Sb(0001) on Mo2N(001) (anti-anatase structure) by ML-r2SCAN+rVV10 (remark: this method failed a lab check) => work of separation 1.4 J m-2
Cs2GeSe4 (C2/m, no. 12), (20-1) face by ML-r2SCAN meta-GGA => ionization potential (IP) 4.4 eV